| crystal | symmetry | functional | elastic constant (C44) [GPa] |
|---|---|---|---|
| Fe13Al2 | P-1 | ML-r2SCAN | 86.3 |
| Sc9Nb3Te5Se2 | P4mm | ML-r2SCAN | 37.1 |
| Au3Ru2Sb2 | C2/m | ML-r2SCAN | 36.6 |
| Ba3SbN | Pm-3m | ML-r2SCAN+rVV10 | 26.1 |
| C7H10NO5P | P-1 | ML-r2SCAN+rVV10 | 9.9 |
| K3ErCl6 | P21/c | ML-r2SCAN | 10.5 |
| IrRh2Si2 | C2/m | ML-r2SCAN | 97.3 |
| Mn3RhGa4 | R3 | ML-r2SCAN | 50.0 |
| Sr2MgSbAs | Cmc21 | ML-r2SCAN+rVV10 and r2SCAN | 22.7 |
| Y2Nb2Ge2C | I4mm | ML-r2SCAN | 53.6 |
| Ba3Te2Se | Cc | ML-r2SCAN+rVV10 | 18.6 |
| In2Ni6Ge2Bi2Pb2S9 | P1 | ML-r2SCAN | 33.1 |
| Zr2Cu3Si | P2/m | ML-r2SCAN | 80.6 |
| BaPdPuS3 | P21/m | ML-r2SCAN | 27.8 |
| Cu5RuSi | P4/mmm | ML-r2SCAN | 84.0 |
| Ta6Ti8Mn4PtRh3 | I4/mmm | ML-r2SCAN | 80.5 |
| S3C4 | P4/mnc | ML-r2SCAN | 17.3 |
| LaRuIrB2 | I-4m2 | ML-r2SCAN | 43.0 |
| Ag2SnSe2 | R-3m | ML-r2SCAN+rVV10 | 14.2 |
| Te2SeO7 | Pmn21 | ML-r2SCAN+rVV10 and r2SCAN | 21.2 |
| Ta6ZrMo | Cmmm | ML-r2SCAN | 57.9 |
| TaNb4In | P1 | ML-r2SCAN | 53.1 |
| Rh2Ag4Zn3Sn | P-4m2 | ML-r2SCAN | 50.1 |
| AgSF5 | Cc | ML-r2SCAN | 7.1 |